Estimates, from a fitted model

# ML-estimated lattice constant c [Å]; ML-estimated melting point [kelvins]
trigonal cesium indium molybdenum oxide (CsInMo2O8) (space group P-3m1): 8.30 1269
tetragonal sodium indium fluoride (Na5In3F14) (space group P4/mnc): 9.12 1035
rhombohedral sodium rhodium selenide (NaRhSe2) (space group R-3m): 18.51 1272
tetragonal YFe3.8Al8.2 intermetallic (space group I4/mmm): 5.15 1618
trigonal Ge0.15Si0.85O2 (space group P3121): 8.51 1370
hexagonal scandium iron phosphide (Sc6FeP2) (space group P-62m): 3.947 1766
EuSi2Zn3 (space group P6/mmm): 6.94 1217
SrCo1.53Ni0.47As2 (space group I4/mmm): 11.93 1363
rhombohedral SrAlCu2 intermetallic (space group R-3m): 16.33 1120
hexagonal titanium gallium germanide (Ti5Ga1.7Ge1.3) (space group P63/mcm): 4.672 1822
Cs2SnF6 (space group P63mc): 5.84 904
CsFeW2O8 (space group P-3m1): 7.71 1364
Ca2NBr (space group I41/amd): 20.23 1726
hexagonal lanthanum manganese aluminum silicide (La3Mn3Al2Si) (space group P-62m): 5.78 1344
hexagonal LiI0.58Br0.42 (space group P63mc): 9.15 727
tetragonal barium samarium manganese oxide (BaSmMn2O6) (space group P4/mmm): 9.22 1928
hexagonal CdCoGd intermetallic (space group P-62m): 4.373 1138
tetragonal ytterbium cadmium germanide (Yb2CdGe2) (space group P4/mbm): 4.355 1395
tetragonal Nd2Ge2Sb (space group I4/mmm): 11.88 1682
CuSnAsSe (space group R3m): 22.38 896
rhombohedral potassium neodymium oxide (KNdO2) (space group R-3m): 19.28 2127
tetragonal hafnium barium antimonide (Hf10BaSb5) (space group I4/mcm): 8.53 2182
V2RhB2 (space group P4/mbm): 3.583 2232
tetragonal IrMn12 intermetallic (space group I4/mmm): 4.272 1583
rhombohedral rubidium praseodymium oxide (RbPrO2) (space group R-3m): 19.64 1996
tetragonal BaSn2Rh2 intermetallic (space group I4/mmm): 12.64 1603
hexagonal Hf0.56Zr0.44 intermetallic (space group P63/mmc): 7.17 2080
tetragonal Li4Mo2Cl10O (space group I4/mmm): 14.91 690
CeHf2Rh2 (space group P42/mnm): 7.22 1640
Na3Sb2Pt3 (space group R-3m): 10.78 1165
hexagonal DyP2Ir3 (space group P6/mmm): 4.257 2159
rhombohedral aluminum selenide (AlSe) (space group R-3m): 22.74 1393